Approximate values from a learned model for materials that may not exist

ML-r²SCAN predicts that Ta₆SnOs₃Pd₄ (P2/m) has an unscreened free-electron (Drude) plasma energy of 3.38 eV. ML-r²SCAN gives Y₂Ir₂Zn (Immm) an unscreened free-electron (Drude) plasma energy of 4.00 eV. ML-r²SCAN gives IrCu₃Zn₂ (C2/m) an unscreened free-electron (Drude) plasma energy of 4.90 eV. ML-r²SCAN gives AgNiRhS₄ (Imma) an unscreened free-electron (Drude) plasma energy of 1.36 eV. ML-r²SCAN gives Ru4Ga3Al (P4/mmm) an unscreened free-electron (Drude) plasma energy of 7.15 eV. ML-r²SCAN predicts that RhAuIn₂ (P4/mmm) has an unscreened free-electron (Drude) plasma energy of 6.46 eV. ML-r²SCAN gives MgGeZn11 (C2/m) an unscreened free-electron (Drude) plasma energy of 6.22 eV. ML-r²SCAN gives Mg₂GeP (Imm2) an unscreened free-electron (Drude) plasma energy of 4.33 eV.